Calculated results with some random noise added

approximate HSE06 predicts that a complex of titanium replacing a silicon atom and a hydrogen atom at an interstitial site in 4H-SiC has a thermodynamic charge transition level (+1/-1) from the valence band of 1.51 eV.